A fitted model's guesses for possibly hypothetical materials (not first-principles results).

Crystal  Space group  Case  Method  Remark  Formation energy at the VBM for charge state 0 [eV]
Ag3GaY2Se6  No. 82  missing selenium atom, in the growth that favours it most  ML-r2SCAN+rVV10 with HSE06 band edges  further charges may be stable  2.21
Ba3InSe4Br  I4/mcm  interstitial H, in the growth that favours it most  ML-r2SCAN+rVV10 with HSE06 band edges  further charges may be stable  2.49
NbS4  No. 15  fluorine replacing sulfur, in the growth that favours it most  ML-r2SCAN+rVV10 with HSE06 band edges  further charges may be stable  0.91
Ag2Al2O3S  C2  O vacancy, in the growth that favours it most  ML-r2SCAN+rVV10 with HSE06 band edges  further charges may be stable  2.61